Machine-learning estimates, not calculations

- monoclinic HfO2, V_O-Mo_Hf associate: surrogate HSE06 pair binding energy for Mo_Hf²⁺ + V_O²⁺ → (Mo_Hf-V_O)⁴⁺ (> 0 is attractive) -0.84 eV
- CaF2 (space group Fm-3m), Hf on Ca's site next to Zr on Ca's site: ML-HSE06 pair binding energy for Hf_Ca¹⁻ + Zr_Ca¹⁻ → (Hf_Ca-Zr_Ca)²⁻ (> 0 is attractive) 0.91 eV
- 2H-WS2 (space group P6_3/mmc, No. 194), S_W-Li_W associate: ML-HSE06 pair binding energy for EF at midgap (> 0 is attractive) 0.93 eV
- diamond cubic Si, Na_i-Pd_Si associate: ML-estimated HSE06 pair binding energy for Pd_Si⁰ + Na_i¹⁺ → (Pd_Si-Na_i)¹⁺ (> 0 is attractive) 0.24 eV
- bixbyite In2O3, Si_O-Mo_In associate: ML-HSE06 pair binding energy for Mo_In²⁺ + Si_O⁴⁺ → (Mo_In-Si_O)⁶⁺ (> 0 is attractive) -2.17 eV
- β-Ga2O3 (space group C2/m, No. 12), Ta_Ga-N_O associate: surrogate HSE06 pair binding energy for EF at the CBM (> 0 is attractive) 0.28 eV
- HfZrO4 (space group Pc), Al on Hf's site next to Ge on Zr's site, an ordered alloy: estimated HSE06 pair binding energy for Al_Hf¹⁻ + Ge_Zr⁰ → (Al_Hf-Ge_Zr)¹⁻ (> 0 is attractive) 0.33 eV
- monoclinic ZrO2 (space group P21/c), La on Zr's site next to interstitial Mn: ML-HSE06 pair binding energy for La_Zr¹⁻ + Mn_i¹⁺ → (La_Zr-Mn_i)⁰ (> 0 is attractive) 0.51 eV
- InGaZnO4 (space group P2/m, No. 10), Y_Ga-Si_In associate, compositionally ordered alloy: estimated HSE06 pair binding energy for EF at midgap (> 0 is attractive) 0.31 eV
- anatase TiO2 (space group I41/amd), Sr on Ti's site next to interstitial H: ML-predicted HSE06 pair binding energy for Sr_Ti²⁻ + H_i¹⁺ → (Sr_Ti-H_i)¹⁻ (> 0 is attractive) 0.24 eV
- 2H-WSe2, K_i-Hf_W associate: surrogate HSE06 pair binding energy for Hf_W¹⁻ + K_i¹⁺ → (Hf_W-K_i)⁰ (> 0 is attractive) 0.49 eV
- wurtzite GaN (space group P6_3mc, No. 186), Ti_Ga-As_N associate: estimated HSE06 pair binding energy for EF at midgap (> 0 is attractive) 0.18 eV
- rutile SnO2 (space group P4_2/mnm, No. 136), Cl_i-Na_Sn associate: estimated HSE06 pair binding energy for Na_Sn³⁻ + Cl_i¹⁺ → (Na_Sn-Cl_i)²⁻ (> 0 is attractive) 2.19 eV
- alpha-Al2O3 (space group R-3c), Hf on Al's site next to Sc on Al's site: ML-estimated HSE06 pair binding energy for Hf_Al⁰ + Sc_Al⁰ → (Hf_Al-Sc_Al)⁰ (> 0 is attractive) 0.59 eV
- diamond-cubic Ge, Ge_i-As_Ge associate: surrogate HSE06 pair binding energy for As_Ge¹⁺ + Ge_i⁰ → (As_Ge-Ge_i)¹⁺ (> 0 is attractive) 0.39 eV
- zinc blende Si0.5Ge0.5 (space group F-43m, No. 216), Pt_Si-Hf_Ge associate, compositionally ordered alloy: ML-estimated HSE06 pair binding energy for Hf_Ge⁰ + Pt_Si¹⁻ → (Hf_Ge-Pt_Si)¹⁻ (> 0 is attractive) 0.48 eV
- cubic Sc2O3 (space group Ia-3, No. 206), Cl_O-C_O associate: ML-estimated HSE06 pair binding energy for EF at the CBM (> 0 is attractive) 0.25 eV
- beta-Si3N4 (space group P6_3/m, No. 176), Se_N-Na_Si associate: estimated HSE06 pair binding energy for neutral defects (> 0 is attractive) 6 eV
- 4H-SiC (space group P6_3mc, No. 186), Cr_i-Mg_Si associate: estimated HSE06 pair binding energy for Mg_Si²⁻ + Cr_i¹⁺ → (Mg_Si-Cr_i)¹⁻ (> 0 is attractive) 1.79 eV
- cubic GaAs, S_As-Nb_Ga associate: estimated HSE06 pair binding energy for Nb_Ga⁰ + S_As¹⁺ → (Nb_Ga-S_As)¹⁺ (> 0 is attractive) 0.39 eV
- zinc blende InP (space group F-43m, No. 216), V_P-C_In associate: ML-HSE06 pair binding energy for C_In¹⁺ + V_P¹⁻ → (C_In-V_P)⁰ (> 0 is attractive) 1.2 eV
- periclase (MgO), N_O-Ge_Mg associate: ML-estimated HSE06 pair binding energy for EF at midgap (> 0 is attractive) 2.36 eV
- zircon-type ZrSiO4, Re_Zr-Ba_Zr associate: ML-estimated HSE06 pair binding energy for Ba_Zr²⁻ + Re_Zr³⁺ → (Ba_Zr-Re_Zr)¹⁺ (> 0 is attractive) 1.92 eV
- rutile GeO2, In_Ge-Ag_Ge associate: surrogate HSE06 pair binding energy for neutral defects (> 0 is attractive) 0.77 eV
- 2H-MoS2 (space group P6_3/mmc, No. 194), N_i-Be_Mo associate: estimated HSE06 pair binding energy for Be_Mo⁰ + N_i¹⁺ → (Be_Mo-N_i)¹⁺ (> 0 is attractive) 1.62 eV
- zinc blende GaSb, Na_Ga-Ba_Ga associate: ML-estimated HSE06 pair binding energy for Ba_Ga¹⁻ + Na_Ga¹⁻ → (Ba_Ga-Na_Ga)²⁻ (> 0 is attractive) 0.08 eV
- 2H-AlN, C_i-Y_Al associate: estimated HSE06 pair binding energy for Y_Al⁰ + C_i²⁻ → (Y_Al-C_i)²⁻ (> 0 is attractive) 0.82 eV
- B4 ZnO, Li_i-Ga_Zn associate: estimated HSE06 pair binding energy for Ga_Zn¹⁺ + Li_i¹⁺ → (Ga_Zn-Li_i)²⁺ (> 0 is attractive) -0.56 eV